Machine-learning estimates, not calculations

ML-estimated HSE06 predicts that Ag on Si's site next to Ge on Si's site in 4H-SiC has a charge-conserving binding energy for Ag_Si(-2) + Ge_Si(0) → Ag_Si–Ge_Si(-2) of -0.07 eV.
ML-estimated HSE06 gives the Be_Hf-Sc_Hf pair in monoclinic HfO2 in P21/c a neutral binding energy of 1.09 eV.